Machine-learning estimates, not calculations

Task: estimate the ML-HSE06 result for a complex of Al replacing a C atom and a N atom at an interstitial site in 4H-SiC.
Answer: binding energy (positive if they attract) (Fermi level at the conduction band's bottom) -0.3 eV

Task: estimate the surrogate HSE06 result for a complex of Ga in place of one O atom and O at a N site in orthorhombic Si2N2O (remark: shallow levels aren't counted).
Answer: energy of the +4/+3 transition above the valence band top 0.03 eV

Task: estimate the surrogate r2SCAN result for the interstitial Cr atom in charge state +1 in α-quartz SiO2.
Answer: rate-limiting migration barrier 0.42 eV

Q: What does surrogate HSE06 give for Hf on Ga's site next to Sr on Ga's site in zinc-blende GaP?
A: The binding energy of the +1 complex is 0.19 eV.

Task: estimate the ML-estimated r2SCAN result for Mg_Ge with a neighbouring V_Ge, q = -2 in Ge [Fd-3m] (diamond-cubic).
Answer: migration energy 1.19 eV

Q: What does ML-HSE06 give for O on N's site next to interstitial Li in α-GaN?
A: The stabilization energy of the pair in O_N(+1) + Li_i(+1) + 2 e⁻ → O_N–Li_i(0) is -0.33 eV.

Task: estimate the ML-HSE06 result for a complex of a Zn atom occupying an Al site and an extra, interstitial Ni atom in θ-Al2O3 (remark: shallow levels aren't counted).
Answer: transition level for +1/0 relative to the VBM 2.85 eV

Q: What does ML-estimated r2SCAN give for substitutional Ta on the Si sublattice diffusing with a Si vacancy in TiSi2 [Fddd] (C54)?
A: The rate-limiting migration barrier is 1.9 eV.

Task: estimate the ML-estimated HSE06 result for a nearest-neighbor pair of a P_O substitution and substitutional B on the Mg sublattice in B1 MgO (remark: shallow levels aren't counted).
Answer: energy of the +4/+2 transition below the conduction band bottom 5.05 eV

Task: estimate the ML-predicted HSE06 result for the 1NN complex of Be at a site normally held by Si with one C atom in place of a host N atom in beta-Si3N4.
Answer: binding energy of the neutral pair 2.25 eV

Q: What does surrogate HSE06 give for one Na atom in an interstitial position with Be substituting for Al as its nearest neighbour in wurtzite AlN (remark: shallow levels aren't counted)?
A: The E_C − ε(+1/0) is 5.22 eV.

Q: What does surrogate HSE06 give for the Li_C-O_C pair in cubic diamond (C)?
A: The pair binding energy (Li_C(-2) + O_C(0) → Li_C–O_C(-2)) is 5.62 eV.